lead-indium-germanium-arsenic glass (42 at.% Pb, 31 at.% In, 7 at.% Ge and 20 at.% As) / ML-r²SCAN (remark: a learned potential made the glass) / static dielectric constant ε0: 28.8
Al16.5Zr16.5Y3.7O63.3 glass / ML-r²SCAN (remark: a learned potential made the glass) / static dielectric constant ε0: 16.5
Mg22Si18.7O59.3 glass / ML-r²SCAN (remark: a learned potential made the glass) / static dielectric constant ε0: 7.30
amorphous Ga66Ge26W8 oxide / ML-r²SCAN (remark: a learned potential made the glass) / static dielectric constant ε0: 9.9
amorphous In41Ga38Sn21 oxide / ML-r²SCAN (remark: a learned potential made the glass) / static dielectric constant ε0: 14.3
amorphous SiYAlOxNy (Si:Y:Al = 57:36:7, O:N = 41:59) / ML-r²SCAN (remark: a learned potential made the glass) / static dielectric constant ε0: 12.9
Zn17.1Sn13.1Ga6.9In3.7O59.2 glass / ML-r²SCAN (remark: a learned potential made the glass) / static dielectric constant ε0: 14.2
amorphous Hf53Mg20Si16Al11 oxynitride with 25% N / ML-r²SCAN (remark: a learned potential made the glass) / static dielectric constant ε0: 15.7
La27.4Mg20.7O32.2N19.7 glass / ML-r²SCAN (remark: a learned potential made the glass) / static dielectric constant ε0: 23.9
Ca17.4Zr12.1Al10.3B4.9O37N18.2 glass / ML-r²SCAN (remark: a learned potential made the glass) / static dielectric constant ε0: 14.9
Hf19Zr14.3O66.7 glass / ML-r²SCAN (remark: a learned potential made the glass) / static dielectric constant ε0: 21.4
Si29.4W2.9O67.6 glass / ML-r²SCAN (remark: a learned potential made the glass) / static dielectric constant ε0: 4.15
indium-silicon-selenium glass (22 at.% In, 8 at.% Si and 70 at.% Se) / ML-r²SCAN (remark: a learned potential made the glass) / static dielectric constant ε0: 13.4
Ge34.5Mg7.6O20.9N37.1 glass / ML-r²SCAN (remark: a learned potential made the glass) / static dielectric constant ε0: 10.8
amorphous La71Ti29 oxide / ML-r²SCAN (remark: a learned potential made the glass) / static dielectric constant ε0: 24.6
La20.5Si13.4Al3.4O62.7 glass / ML-r²SCAN (remark: a learned potential made the glass) / static dielectric constant ε0: 15.7
La22.4Y17.6O60 glass / ML-r²SCAN (remark: a learned potential made the glass) / static dielectric constant ε0: 22.7
amorphous Ag40Zr37In23 oxide / ML-r²SCAN (remark: a learned potential made the glass) / static dielectric constant ε0: 20.0
a-TiO2–MgO–ZrO2 (73 mol% TiO2, 14 mol% MgO, 13 mol% ZrO2) / ML-r²SCAN (remark: a learned potential made the glass) / static dielectric constant ε0: 27.4
Mg23.6Ta15.1O61.3 glass / ML-r²SCAN (remark: a learned potential made the glass) / static dielectric constant ε0: 14.6
a-Al2O3-ZrO2 (molar ratio 96.1:3.9) / ML-r²SCAN (remark: a learned potential made the glass) / static dielectric constant ε0: 8.8
amorphous Ge86Bi14 oxide / ML-r²SCAN (remark: a learned potential made the glass) / static dielectric constant ε0: 7.37
amorphous Hf70Si11Zr11Ti8 oxide / ML-r²SCAN (remark: a learned potential made the glass) / static dielectric constant ε0: 17.9
germanium-silicon-tellurium-selenium glass (21 at.% Ge, 18 at.% Si, 57 at.% Te and 4 at.% Se) / ML-r²SCAN (remark: a learned potential made the glass) / static dielectric constant ε0: 15.4